Estimated by a model fitted to DFT

Q: What does ML-r²SCAN+rVV10 give for Pt3Sn(111) on MgB2(10−11) (aluminium diboride structure) (remark: this method has passed no lab check, and failed one on pairs that react)?
A: The work of interfacial separation per unit area is 2.88 J/m².

Task: estimate the ML-r²SCAN+rVV10 result for Fm$\bar{3}$m ZrB$_{12}$(111) deposited on Fm$\bar{3}$m Rb$_2$S(111) (remark: this method failed a lab check: work of separation).
Answer: interface separation energy 0.63 J/m²

Task: estimate the ML-r²SCAN+rVV10 result for P6$_3$/mmc NiAs(10$\bar{1}$0) deposited on Cmcm CaTi$_2$O$_4$(001).
Answer: interface separation energy 1.84 J/m²

Q: What does ML-r²SCAN+rVV10 give for Pm$\bar{3}$m NdHg(111) deposited on P6$_3$/mmc Pt$_2$B(0001)?
A: The interface separation energy is 3.07 J/m².